compound & space group & case & functional & remark & result \\
\hline
RbK2Tb(PO4)2 & P-3m1 & - & ML-DFT (r2SCAN) & 4f levels left out & predicted direct band gap 5.83 eV \\
Hf2AlSn3 & Amm2 & - & ML-DFT (r2SCAN) & - & electronic density of states at the Fermi level N(E_F) 0.286 per eV per atom \\
Cu2NiP2 & I-42d & - & ML-DFT (r2SCAN) & - & elastic stiffness C12 105 GPa \\
Pu3Pd4 & R-3 & - & ML-DFT (r2SCAN) & - & magnetic moment per atom 2.050 μB/atom \\
Gd2In13Fe12Ag5 & Cm & - & ML-DFT (r2SCAN) & - & SOC-corrected formation energy -0.01 eV atom⁻¹ \\
scandium thiophosphate (ScPS4) & P-1 & - & ML-r2SCAN + SOC & - & valence-band spin-splitting coefficient α 0.0000 eV Å \\
K4Mo3 & C2/m & - & ML-DFT (r2SCAN) & - & ρλ product along the best axis 27.1 ×10⁻¹⁶ Ω m² \\
Ba3CaPb2O6 & P-3m1 & K_{Ba} & ML-r2SCAN with HSE06 band edges & further charges may be stable & (-1/0) CTL below the CBM 2.79 eV \\
ErGe2TaO8 & I-4m2 & - & ML-DFT (r2SCAN) & 4f levels left out & predicted V(∂E_g^dir/∂V) -6.16 eV \\
BaBi2Cu2O4Te2 & I4/mmm & - & ML-r2SCAN+rVV10 & - & hyperbolic bandwidth 0.359 eV \\
Mn6Ga4CuS6 & C2 & - & ML-DFT (r2SCAN) & - & hyperbolic bandwidth 0.002 eV \\
KScPo2 & R-3m & - & ML-r2SCAN+rVV10 shifted to the HSE06 gap & - & direct optical absorption onset E_onset at 10 μm⁻¹ 2.02 eV \\
SrAmZn2PbS4O11 & R-3m & - & ML-DFT (r2SCAN) & - & V/N 13.9 Å³ per atom \\
MnNi2ZnB & P4/mmm & - & ML-DFT (r2SCAN) & - & Young's modulus (Y) 180 GPa \\
BaCu2Zn4 & P2/m & - & ML-DFT (r2SCAN) & - & interband ε_2 at 2 eV 16.4 \\
EuMn(CO3)2 & R-3 & - & ML-r2SCAN+U & - & energetic preference for ferromagnetism over the lowest-lying alternative ordering -2 meV per magnetic atom \\
Pu3Pa2Sn4Ge6 & P-3m1 & - & ML-DFT (r2SCAN) & - & CIE L* 78.9 \\
Ge42Sb41Te17 glass & - & - & ML-r2SCAN+rVV10 & a learned potential made the glass & bond length averaged over all bonds 2.699 Å \\
Fe2GaC & P6_3/mmc & - & ML-DFT (r2SCAN) & - & unscreened plasma energy (minimum over polarisation directions) 1.96 eV \\
Ba3Na5Sr3AsP6 & C2 & - & ML-r2SCAN+rVV10 shifted to the HSE06 gap & - & zero-frequency electronic birefringence Δn(0) 0.171 \\
Hf2Ta2Pt & I4/mmm & - & ML-DFT (r2SCAN) & - & ratio of absorption cross-section to particle volume for a small sphere suspended in water at wavelengths of 400 to 700 nm 14.7 μm²/μm³ \\
LiHgGe2P2 & P-3m1 & - & ML-DFT (r2SCAN) & - & cohesive energy 2.97 eV atom⁻¹ \\
V2WO6 & P2/c & - & ML-r2SCAN+U & - & Debye characteristic temperature from the first moment of the phonon spectrum 749 K \\
ScNb2Sb & Cmcm & - & ML-DFT (r2SCAN) & - & electronic density of states at the Fermi level N(E_F) 0.70 per eV per atom \\